According to ML-r2SCAN+rVV10 with HSE06 band edges, a niobium substitutional on tungsten in WS2 (tungsten disulfide) (R3m) (in the growth that favours it most) (remark: further charges may be stable) has a defect formation enthalpy with the Fermi energy at midgap of -0.64 eV. According to ML-r2SCAN+rVV10 with HSE06 band edges, Er on Cd's site in Na2CdSiSe4 (I-42m) (in the growth that favours it most) (remark: further charges may be stable) has a defect formation enthalpy with the Fermi energy at midgap of 1.00 eV. According to an ML model of the study of a defect (r2SCAN+rVV10, against HSE06's band edges), a hydrogen interstitial in ordered W0.5Mo0.5SeS (P-6m2) (remark: further charges may be stable) has a defect formation enthalpy at mid-gap EF under the growth conditions most favourable to the defect of 1.35 eV. According to an ML model of the study of a defect (r2SCAN+rVV10, against HSE06's band edges), an indium interstitial in AuBiSe2 (C2/m) (remark: further charges may be stable) has a defect formation enthalpy at mid-gap EF under the growth conditions most favourable to the defect of 1.32 eV. At the ML-r2SCAN with HSE06 band edges level, an arsenic antisite on the aluminum site in ordered In0.125Al0.875As (F-43m) (in the growth that favours it most) (remark: further charges may be stable) shows a defect formation enthalpy with the Fermi energy at midgap of 1.47 eV. According to ML-r2SCAN with HSE06 band edges, the cobalt vacancy in TaCoCa2O6 (P-1) (in the growth that favours it most) (remark: further charges may be stable) has a defect formation enthalpy with the Fermi energy at midgap of 2.82 eV. At the ML-r2SCAN with HSE06 band edges level, a nitrogen self-interstitial in ordered Ba0.5Ca0.5CN2 (P3m1) (in the growth that favours it most) (remark: further charges may be stable) shows a defect formation enthalpy with the Fermi energy at midgap of 3.84 eV. According to ML-r2SCAN with HSE06 band edges, interstitial In in InVO4 (Pbcn) (in the growth that favours it most) (remark: further charges may be stable) has a defect formation enthalpy with the Fermi energy at midgap of 0.81 eV. At the ML-r2SCAN with HSE06 band edges level, a selenium interstitial in SrSO4 (strontium sulfate) (Pnma) (in the growth that favours it most) (remark: further charges may be stable) shows a defect formation enthalpy with the Fermi energy at midgap of 4.24 eV. At the ML-r2SCAN with HSE06 band edges level, In on Zn's site in Mg3ZnS4 (P-43m) (in the growth that favours it most) (remark: further charges may be stable) shows a defect formation enthalpy with the Fermi energy at midgap of -0.21 eV. At the ML model of the study of a defect (r2SCAN, against HSE06's band edges) level, a silver interstitial in zinc silicate phase II (remark: further charges may be stable) shows a defect formation enthalpy at mid-gap EF under the growth conditions most favourable to the defect of 3.14 eV. At the ML-r2SCAN+rVV10 with HSE06 band edges level, Li on Cd's site in CdSe (P63mc) (in the growth that favours it most) (remark: further charges may be stable) shows a defect formation enthalpy with the Fermi energy at midgap of 0.34 eV. According to ML-r2SCAN with HSE06 band edges, a chlorine substitutional on selenium in FeSbSe (P21/c) (in the growth that favours it most) (remark: further charges may be stable) has a defect formation enthalpy with the Fermi energy at midgap of 1.28 eV. According to ML-r2SCAN with HSE06 band edges, Y vacancy in Y3Al5S12 (Amm2) (in the growth that favours it most) (remark: further charges may be stable) has a defect formation enthalpy with the Fermi energy at midgap of 1.76 eV. At the ML-r2SCAN with HSE06 band edges level, interstitial Se in Mg2Zn3Te2Se3 (Fdd2) (in the growth that favours it most) (remark: further charges may be stable) shows a defect formation enthalpy with the Fermi energy at midgap of 2.17 eV. At the ML-r2SCAN with HSE06 band edges level, Dy on Zn's site in Cu2ZnGeSe4 (I-42m) (in the growth that favours it most) (remark: further charges may be stable) shows a defect formation enthalpy with the Fermi energy at midgap of 1.55 eV.